Within ML-r²SCAN, a V(Ta)^0 center in CrTaSe4 (P2/m) (tantalum chemical potential at its upper limit) is found to have a formation energy E_f of 5.19 eV.

A neutral Sb vacancy in Al8SbAs7 (F-43m) (Sb-rich) was studied in ML-r²SCAN, where its formation energy E_f equals 3.66 eV.

A V(Ru)^0 center in TbRuB2 (Pnma) (ruthenium chemical potential at its upper limit) was studied in ML-r²SCAN, where its formation energy E_f equals 2.18 eV.

A V(C)^0 center in La2Mo2C3 (C2/m) (carbon chemical potential at its upper limit) was studied in ML-r²SCAN, where its formation energy E_f equals 1.52 eV.

A neutral Te vacancy in AgAlSnTe4 (P4322) (Te-rich) was studied in ML-r²SCAN, where its formation energy E_f equals 1.42 eV.

A V(O)^0 center in Ca4Ti4O11 (P1) (oxygen chemical potential at its upper limit) was studied in ML-r2SCAN+U, where its formation energy E_f equals 5.99 eV.

Within ML-r²SCAN, a V(N)^0 center in TiSiN2 (Pmma) (nitrogen chemical potential at its upper limit) is found to have a formation energy E_f of 2.60 eV.

A neutral Ge vacancy in CaGeO3 (C222) (Ge-rich) was studied in ML-r²SCAN, where its formation energy E_f equals 8.43 eV.

Within ML-r²SCAN, a V(Ge)^0 center in Mg6In5Ge (P2/m) (germanium chemical potential at its upper limit) is found to have a formation energy E_f of 0.35 eV.

Within ML-r2SCAN+U, a V(O)^0 center in Sr13Nd3Tm8Ta8O48 (F-43m) (oxygen chemical potential at its upper limit) is found to have a formation energy E_f of 6.52 eV.

A V(N)^0 center in HfTa4WN6 (P3) (nitrogen chemical potential at its upper limit) was studied in ML-r²SCAN, where its formation energy E_f equals 2.25 eV.

A V(S)^0 center in Mg2TiS4 (Cmmm) (sulfur chemical potential at its upper limit) was studied in ML-r²SCAN, where its formation energy E_f equals 2.82 eV.

Within ML-r2SCAN+rVV10, a V(Se)^0 center in thallium arsenic selenide (Tl3AsSe3) (R3m) (selenium chemical potential at its upper limit) is found to have a formation energy E_f of 1.46 eV.

Within ML-r2SCAN+rVV10, a neutral Cs vacancy in Cs9AsTe3 (Pm-3m) (Cs-rich) is found to have a formation energy E_f of 1.12 eV.

Within ML-r2SCAN+rVV10, a neutral Mo vacancy in PaU3MoRe (P3m1) (Mo-rich) is found to have a formation energy E_f of 2.31 eV.

Within ML-r²SCAN, a V(Pd)^0 center in PdGa (P213) (palladium chemical potential at its upper limit) is found to have a formation energy E_f of 1.70 eV.